compound & functional & remark & ΔE$_{c}$ (GaAs$_{0.875}$Sb$_{0.125}$ relative to Ge) [eV] \\
\hline
Ge–GaSb$_{0.125}$As$_{0.875}$ heterointerface, strained to Si$_{0.75}$Ge$_{0.25}$ (001) & ML-HSE06 with spin–orbit coupling & this method failed a lab check & -0.06 \\